Estimated by a model fitted to DFT

Q: What does estimated r2SCAN+rVV10 give for zinc germanium phosphide (110) (I-42d) grown on sodium iodide (110) (Fm-3m)?
A: The interfacial work of separation is 0.29 J m⁻².

Q: What does estimated r2SCAN+rVV10 give for P-62m Yb3Si5(10-11) on I4/m Hf5Te4(100)?
A: The interfacial work of separation is 0.77 J m⁻².

Task: estimate the estimated r2SCAN+rVV10 result for aluminum(001) on Al-terminated 211 MAX-structured vanadium aluminum carbide (0001) (remark: this method has passed no lab check, and failed one on pairs that react).
Answer: interfacial work of separation 2.34 J m⁻²

Task: estimate the estimated r2SCAN+rVV10 result for nickel(001) on rock salt-structured potassium chloride (110) (remark: this method failed a lab check: a work of adhesion's change between two substrates).
Answer: interfacial work of separation 0.62 J m⁻²